compound	functional	remark	VBO (first layer relative to the second layer) [eV]
GaSb0.5625As0.4375/Al0.4375In0.5625P, pseudomorphic on InP(001)	ML-HSE06+SOC	this method failed a lab check	0.98
In0.75Ga0.25As0.8125Sb0.1875/Ga0.3125Al0.6875Sb, pseudomorphic on GaSb(001)	ML-HSE06+SOC	this method failed a lab check	-0.11
In0.625Al0.0625Ga0.3125As/In0.125Ga0.875As0.4375Sb0.5625, pseudomorphic on InP(001)	ML-HSE06+SOC	this method failed a lab check	-0.50
In0.4375Ga0.5625P0.1875Sb0.8125/GaSb0.4375As0.5625, pseudomorphic on GaAs(001)	ML-HSE06+SOC	this method failed a lab check	0.50
In0.25Ga0.75As0.25P0.75/Si0.5Ge0.5 on Ge(110)	ML-HSE06+SOC	this method failed a lab check	-0.51
In0.8125Ga0.1875As0.3125P0.6875/In0.3125Ga0.6875As on InAs(001)	ML-HSE06+SOC	this method failed a lab check	-0.31
Zn0.625Cd0.375S0.9375Te0.0625/Zn0.1875Mg0.8125S0.5625Se0.4375, pseudomorphic on MgS(001)	ML-HSE06+SOC	this method failed a lab check	0.67
Al0.25Ga0.75As0.0625P0.625Sb0.3125/InP, pseudomorphic on GaAs(001)	ML-HSE06+SOC	this method failed a lab check	0.38
AlAs0.3125Sb0.6875/In0.0625Al0.9375P0.125Sb0.875 on In0.3125Ga0.6875Sb(001)	ML-HSE06+SOC	this method failed a lab check	-0.04
Al0.4375Ga0.5625As0.4375P0.5625/Mg0.875Cd0.125S, pseudomorphic on GaP(110)	ML-HSE06+SOC	this method failed a lab check	2.03
Hg0.3125Mg0.6875S0.625Te0.375/Al0.25Ga0.75Sb on Hg0.625Zn0.375Te(001)	ML-HSE06+SOC	this method failed a lab check	-1.13
GaP0.0625As0.9375/Ge0.5625Si0.4375, pseudomorphic on GaAs(001)	ML-HSE06+SOC	this method failed a lab check	-0.26